Surrogate-model predictions

ML-DFT (r2SCAN) predicts that Ti migration by the interstitial mechanism in HfO2 in Pca21 (polar orthorhombic, charge 0) has a migration barrier of 2.27 eV. ML-hybrid DFT (HSE06) predicts that the (Lu_Zr–Y_Zr) defect complex in hafnium zirconate in #7 (an ordered alloy) (remark: shallow levels aren't counted) has a donor level (+/0) above Ev of 0.53 eV. ML-estimated hybrid DFT (HSE06) gives the (F_C–Li_i) defect complex in 4H-carborundum an E_bind for EF at the CBM (energy cost of separating the pair) of 2.12 eV. estimated hybrid DFT (HSE06) gives a pair made of a vacancy on the oxygen sublattice and a vanadium interstitial defect in β-gallium sesquioxide (remark: shallow levels aren't counted) a transition level (5+/4+) below Ec of 2.76 eV. ML-hybrid DFT (HSE06) gives the (Cl_O–Mg_Ti) defect complex in rutile (titanium(IV) oxide) an E_bind for Cl_O^3+ + Mg_Ti^2- → (Cl_O–Mg_Ti)^+ (energy cost of separating the pair) of 0.65 eV. ML-estimated hybrid DFT (HSE06) gives the (Ge_Ga–Hf_Ga) defect complex in wurtzite gallium mononitride an E_bind for Ge_Ga^+ + Hf_Ga^+ + 2 e⁻ → (Ge_Ga–Hf_Ga)^0 (energy cost of separating the pair) of -0.43 eV. ML-estimated hybrid DFT (HSE06) gives Hf migration by the interstitial mechanism in ZrO2 in P42/nmc (tetragonal, charge +4) a migration barrier of 2.41 eV. estimated hybrid DFT (HSE06) predicts that Se on O's site next to Zr on In's site in bixbyite In2O3 in Ia-3 (remark: shallow levels aren't counted) has a transition level (5+/3+) above Ev of 0.44 eV. ML-hybrid DFT (HSE06) gives the (Sn_Ge–C_i) defect complex in quartz-type germanium(IV) oxide an E_bind for Fermi level at the host's own trapped hole's level (energy cost of separating the pair) of 0.3 eV. estimated hybrid DFT (HSE06) gives interstitial Ni next to interstitial O in alpha-Al2O3 in R-3c an E_bind for Ni_i^2+ + O_i^0 → (Ni_i–O_i)^2+ (energy cost of separating the pair) of 0.53 eV. estimated hybrid DFT (HSE06) predicts that the (Mo_Zn–N_Se) defect complex in zincblende zinc monoselenide in #216 (remark: shallow levels aren't counted) has an acceptor level (0/−) above Ev of 1.82 eV. ML-hybrid DFT (HSE06) predicts that the (As_Si–Sc_Si) defect complex in quartz (silicon(IV) oxide) in #154 (remark: shallow levels aren't counted) has a transition level (0/2−) below Ec of 2.42 eV. ML-predicted DFT (r2SCAN) predicts that diffusion of interstitial ruthenium in ordered zincblende InGaAs2 in #115 (+1 charge state) has a migration barrier of 0.61 eV. ML-estimated hybrid DFT (HSE06) gives the (C_N–Be_i) defect complex in β-trisilicon tetranitride an E_bind for C_N^- + Be_i^2+ → (C_N–Be_i)^+ (energy cost of separating the pair) of 2.53 eV.